InAlAs (18.75% In)/GaAsP (50% P), coherently strained to (110)-oriented GaAs by ML-HSE06+SOC (remark: this method failed a lab check) → ΔEv (In0.1875Al0.8125As relative to GaAs0.5P0.5) -0.19 eV